Surrogate-model predictions

formula	theory	remark	interface separation energy [J/m^2]
film of cubic PtSn2(110) on tetragonal InGaP2(112) [zincblende (110)]	surrogate r²SCAN+rVV10	this method failed a lab check: work of separation	0.92
film of cubic LaSn3(110) on cubic CsPbCl3(110)	surrogate r²SCAN+rVV10	this method failed a lab check: work of separation	0.68